Estimates for ideal, clean interfaces

When I4/m Ba2CaWO6(101) on R-3m RbErO2(0001) is calculated with ML-predicted r2SCAN+rVV10, the work of separation is 0.93 J/m². We ran ML-predicted r2SCAN+rVV10 on a Pd3S(111)/BiTi8O7(010) junction and found that its work of separation is 2.66 J/m². We ran ML-predicted r2SCAN+rVV10 on an Ir(100)/LaOBr(001) junction (remark: this method failed a lab check: work of separation) and found that its work of separation is 0.49 J/m². We ran ML-predicted r2SCAN+rVV10 on a PdCoO2(0001)/NbB(001) junction and found that its work of separation is 5.15 J/m². We ran ML-predicted r2SCAN+rVV10 on a Hf2N2S(01-11)/HfS3(001) junction and found that its work of separation is 0.44 J/m². When a NbRuSb(110)/RbCaF3(110) junction is calculated with ML-predicted r2SCAN+rVV10, the work of separation is 1.38 J/m². When P-3m1 Sb2Te(0001) on C2/m As2Te3(001) is calculated with ML-predicted r2SCAN+rVV10 (remark: this method failed a lab check: work of separation), the work of separation is 0.32 J/m². When an InAs(110)/ZrSe3(001) junction is calculated with ML-predicted r2SCAN+rVV10, the work of separation is 0.24 J/m². When an Y2S3(10-1)/BaZnOS(010) junction is calculated with ML-predicted r2SCAN+rVV10, the work of separation is 0.87 J/m². We ran ML-predicted r2SCAN+rVV10 on Pm-3m TmAu(110) on P-3m1 TiSe2(0001) and found that its work of separation is 1.7 J/m². When a ZrN(100)/Sc2Si2O7(010) junction is calculated with ML-predicted r2SCAN+rVV10 (remark: this method failed a lab check: work of separation), the work of separation is 1.68 J/m². When a NbIr(110)/IrO2(101) junction is calculated with ML-predicted r2SCAN+rVV10, the work of separation is 4.61 J/m². When a ZrMo2(111)/Ca(111) junction is calculated with ML-predicted r2SCAN+rVV10, the work of separation is 2.43 J/m². We ran ML-predicted r2SCAN+rVV10 on Fm-3m Ag(100) on Pnnm FeP2(101) (remark: this method failed a lab check: work of separation) and found that its work of separation is 2.07 J/m². When a GaP(110)/Mg2Si(110) junction is calculated with ML-predicted r2SCAN+rVV10, the work of separation is 1.18 J/m². We ran ML-predicted r2SCAN+rVV10 on a Nb2GaC(0001)/Pd3S(111) junction and found that its work of separation is 4.41 J/m². When a TaS3(10-1)/Zr(10-10) junction is calculated with ML-predicted r2SCAN+rVV10, the work of separation is 3.76 J/m². We ran ML-predicted r2SCAN+rVV10 on an YRh2(100)/SrPd2(100) junction and found that its work of separation is 3.6 J/m². We ran ML-predicted r2SCAN+rVV10 on a Nb3Sn(111)/SrMg2N2(0001) junction (remark: this method failed a lab check: work of separation) and found that its work of separation is 2.67 J/m². When a LaPb3(110)/Co2FeAl(110) junction is calculated with ML-predicted r2SCAN+rVV10, the work of separation is 2.19 J/m². We ran ML-predicted r2SCAN+rVV10 on a Pd2Si(11-21)/Sr3V2O8(0001) junction (remark: this method failed a lab check: work of separation) and found that its work of separation is 0.79 J/m². We ran ML-predicted r2SCAN+rVV10 on Fm-3m Ir2P(110) on Cmcm BaPd(010) and found that its work of separation is 1.69 J/m². When a Pd(111)/Ti3AlC(110) junction is calculated with ML-predicted r2SCAN+rVV10, the work of separation is 5.38 J/m². We ran ML-predicted r2SCAN+rVV10 on a RuO2(110)/Mg(10-10) junction and found that its work of separation is 3.3 J/m².